ML-r2SCAN on a learned potential's paths gives vacancy-mediated boron self-diffusion in orthorhombic YB (Cmcm) (path: the easiest) a migration barrier of 1.38 eV.
ML-r2SCAN on a learned potential's paths predicts that vacancy-mediated gallium self-diffusion in tetragonal ordered MnAl0.5Ga14.5 (I41md) (path: the easiest) has a migration barrier of 0.38 eV.
ML-r2SCAN on a learned potential's paths gives vacancy-mediated zirconium self-diffusion in cubic ZrPuBa2O6 (Fm-3m) (ion charge: 1, path: the easiest) a migration barrier of 3.61 eV.
ML-r2SCAN+rVV10 on a learned potential's paths predicts that vacancy-mediated calcium self-diffusion in cubic Ca4TeO3 (P-43m) (ion charge: 2, path: the easiest) has a migration barrier of 0.71 eV.